# Approximate values from a learned model for materials that may not exist

Within ML-HSE06 + SOC, the AlGaP (Al content 75%)/InGaP (In content 12.5%) interface, strained to GaAs (001) (remark: this method failed a lab check) is found to have a hole barrier from Al0.75Ga0.25P into In0.125Ga0.875P of -0.41 eV. Within ML-r2SCAN with hybrid band edges, amorphous ScNbO4 on 4H-SiC (remark: a learned potential made the glass; this method failed a lab check) is found to have an electron injection barrier of -0.11 eV. Within ML-DFT-r2SCAN, non-crystalline In37Te33S30 (remark: a learned potential made the glass) is found to have a static relative permittivity ε_r of 20.5. ScMoSbO6 (P21212, #18) was studied in ML-DFT-HSE06, where its high-frequency relative permittivity equals 4.47.